Estimates for ideal, clean interfaces

crystal, method, remark, work per unit area to separate the interface into two free surfaces [J m-2]
film of Cu₆Sn₅(001) on rhombohedral lanthanum aluminate (11-20), estimated r²SCAN+rVV10, this method failed a lab check: work of separation, 0.99
film of osmium(0001) on potassium hexachlorostannate (110), estimated r²SCAN+rVV10, this method failed a lab check: work of separation, 0.52